Within ML-r2SCAN and HSE06, Y5Nb2O12 in C2/m is found to have a high-frequency dielectric constant of 4.4.
Within ML-r²SCAN, RbSb3O5 in Cmc21 is found to have a high-frequency dielectric constant of 4.0.
Cs2W2O7 in Cmc21 was studied in ML-r²SCAN, where its r2SCAN electronic dielectric constant equals 3.9.
Within ML-HSE06, monoclinic BaLa2B4O10 in P2_1/c, #14 is found to have a high-frequency dielectric constant of 3.4.
Within ML-HSE06, Sn3P4 in P-43m is found to have a high-frequency dielectric constant of 12.
Within ML-HSE06, on the structure from r2SCAN+U, sidorenkite (sodium manganese carbonophosphate) is found to have a high-frequency dielectric constant of 2.4.
Within ML-HSE06, monoclinic Si4BC4P in P2_1, #4 is found to have a high-frequency dielectric constant of 7.1.
Within ML-r²SCAN, tetragonal SrZn2BeO4 in I-42m, #121 is found to have a high-frequency dielectric constant of 3.8.
Within ML-r2SCAN+U and HSE06, triclinic Na3V(SO4)3 in P-1, #2 is found to have a high-frequency dielectric constant of 2.4.
BaFeO2F in P4/mmm was studied in ML-HSE06, where its high-frequency dielectric constant equals 4.3.
Within ML-r²SCAN, rhombohedral Mg2Si9B3C11N7 in R3m, #160 is found to have a r2SCAN electronic dielectric constant of 5.7.
Within ML-HSE06, orthorhombic Sc3VZn2Cd6O24 in Cmcm, #63 is found to have a high-frequency dielectric constant of 3.7.
KCr(PO4)F in Pna21 was studied in ML-HSE06, where its high-frequency dielectric constant equals 2.8.
Within ML-HSE06, Rb(IF5)2(HF2) in I4/mcm is found to have a high-frequency dielectric constant of 2.1.
Within ML-r²SCAN, tetragonal BaCdNF in P4/nmm, #129 is found to have a high-frequency dielectric constant of 5.4.
orthorhombic CdZnS2 in Pmn2_1, #31 was studied in ML-HSE06, where its high-frequency dielectric constant equals 5.2.
trigonal Pb2B2O5 in P-3, #147 was studied in ML-r²SCAN, where its high-frequency dielectric constant equals 3.9.
monoclinic RbGe2V3O9 in P2_1/c, #14 was studied in ML-HSE06, on the structure from r2SCAN+U, where its high-frequency dielectric constant equals 3.5.
Within ML-r²SCAN, trigonal CdTiN2 in P3m1, #156 is found to have a r2SCAN electronic dielectric constant of 11.
monoclinic La2Si7Pt3S2O21 in C2/c, #15 was studied in ML-HSE06, where its high-frequency dielectric constant equals 3.3.
Li6Be3Cu2HgGe4Se16 in P21 was studied in ML-r²SCAN, where its r2SCAN electronic dielectric constant equals 6.5.
Within ML-HSE06, on the structure from r2SCAN+U, monoclinic FeO(ClO4) in C2/c, #15 is found to have a high-frequency dielectric constant of 3.5.
Within ML-r²SCAN, monoclinic BaSr2Ca2Si2N6 in C2/c, #15 is found to have a high-frequency dielectric constant of 5.1.
Within ML-r²SCAN, Cs4Tb2Ta2Ag2S11 in P-42m is found to have a r2SCAN electronic dielectric constant of 4.2.